Estimates, from a fitted model

# ML-estimated volume per atom [Å³/atom]; ML-estimated bulk modulus [GPa]
Ta0.94Nb0.06 is 18.01 200
Tl6SF4 is 23.2 22.7
K2NaSc0.97Cr0.03F6 is 15.10 44.1
AlAs4S8 is 23.9 15.9
Sr7Zn5Ge3S18 is 22.9 48.8
Hg2V2H4O9 is 11.48 47.4
S2V2Se7 is 23.5 20.8
BiMo0.05Ru0.95O4 is 12.72 109